Neural-network predictions (not first-principles results):

Formula	Theory	Remark	Valence band offset of the first layer with respect to the second layer [eV]
Al0.25Ga0.75As0.625P0.375/AlAs0.8125P0.1875 on In0.125Ga0.875As(001)	ML-HSE06 with spin–orbit coupling	this method failed a lab check	0.40
interface of Al0.625In0.375As with In0.5Al0.125Ga0.375As0.6875P0.3125, coherently strained to (001)-oriented GaAs	ML-HSE06 with spin–orbit coupling	this method failed a lab check	-0.12
interface of In0.625Ga0.375As0.9375P0.0625 with Ga0.3125Al0.6875As, coherently strained to (001)-oriented GaSb	ML-HSE06 with spin–orbit coupling	this method failed a lab check	0.13
Al0.625Ga0.375As0.3125P0.6875/InP on AlAs0.125P0.875(110)	ML-HSE06 with spin–orbit coupling	this method failed a lab check	-0.56
In0.1875Ga0.8125As0.0625Sb0.9375/In0.0625Al0.4375Ga0.5As0.25Sb0.75 on InP(001)	ML-HSE06 with spin–orbit coupling	this method failed a lab check	0.41
Al0.625Ga0.375Sb/AlSb on InP(001)	ML-HSE06 with spin–orbit coupling	this method failed a lab check	0.19
interface of Si0.25Ge0.71875Sn0.03125 with Ge0.375Si0.625, coherently strained to (001)-oriented Si0.75Ge0.25	ML-HSE06 with spin–orbit coupling	this method failed a lab check	0.48
interface of ZnSe with Ga0.1875Al0.8125As, coherently strained to (001)-oriented GaAs0.5625P0.4375	ML-HSE06 with spin–orbit coupling	this method failed a lab check	-0.55
interface of GaP0.3125As0.6875 with In0.375Ga0.625As0.25P0.75, coherently strained to (001)-oriented Al0.4375Ga0.5625P	ML-HSE06 with spin–orbit coupling	this method failed a lab check	0.13
In0.1875Al0.8125As0.625P0.375/Al0.5Ga0.5As0.375Sb0.625 on InP(001)	ML-HSE06 with spin–orbit coupling	this method failed a lab check	-0.76
In0.625Al0.375P/In0.5Al0.1875Ga0.3125As0.8125P0.1875 on InP(001)	ML-HSE06 with spin–orbit coupling	this method failed a lab check	-0.35
interface of In0.9375Ga0.0625As0.3125P0.6875 with In0.9375Al0.0625As0.25P0.75, coherently strained to (001)-oriented InP	ML-HSE06 with spin–orbit coupling	this method failed a lab check	0.07
interface of In0.125Al0.875P0.75Sb0.25 with AlP0.4375As0.5625, coherently strained to (001)-oriented GaAs	ML-HSE06 with spin–orbit coupling	this method failed a lab check	0.46
interface of In0.4375Ga0.5625As0.9375Sb0.0625 with In0.125Al0.6875Ga0.1875As0.875P0.125, coherently strained to (110)-oriented InAs0.4375P0.5625	ML-HSE06 with spin–orbit coupling	this method failed a lab check	0.33
AlSb/Zn0.375Cd0.625S on GaAs(001)	ML-HSE06 with spin–orbit coupling	this method failed a lab check	2.14
Zn0.1875Cd0.8125Se/In0.25Al0.75As0.125Sb0.875 on GaSb(110)	ML-HSE06 with spin–orbit coupling	this method failed a lab check	-1.27
interface of Mg0.6875Hg0.3125Se with In0.4375Al0.5625As0.8125Sb0.1875, coherently strained to (001)-oriented InP	ML-HSE06 with spin–orbit coupling	this method failed a lab check	-1.04
interface of Mg0.125Cd0.875Se with GaSb0.8125As0.1875, coherently strained to (001)-oriented InP	ML-HSE06 with spin–orbit coupling	this method failed a lab check	-1.53
interface of Ge0.75Si0.25 with Si0.65625Ge0.21875Sn0.125, coherently strained to (001)-oriented Ge	ML-HSE06 with spin–orbit coupling	this method failed a lab check	0.17
interface of Al0.9375Ga0.0625P0.75Sb0.25 with GaP, coherently strained to (001)-oriented In0.0625Ga0.9375P	ML-HSE06 with spin–orbit coupling	this method failed a lab check	0.39
ZnS0.8125Te0.1875/Al0.9375Ga0.0625As on ZnSe(001)	ML-HSE06 with spin–orbit coupling	this method failed a lab check	-0.41
interface of CdSe0.5S0.5 with CdS, coherently strained to (001)-oriented GaSb	ML-HSE06 with spin–orbit coupling	this method failed a lab check	0.21
ZnS0.0625Te0.9375/AlSb on Zn0.75Cd0.25Te(001)	ML-HSE06 with spin–orbit coupling	this method failed a lab check	-0.33
interface of Mg0.5Zn0.5Se with Al0.625Ga0.375As0.4375Sb0.5625, coherently strained to (110)-oriented Ge	ML-HSE06 with spin–orbit coupling	this method failed a lab check	-1.92